Estimated by a model fitted to DFT

hcp Os(0001)/orthorhombic TiSi(210) junction
functional: ML-r2SCAN+rVV10
work of separation: 4.6 J/m²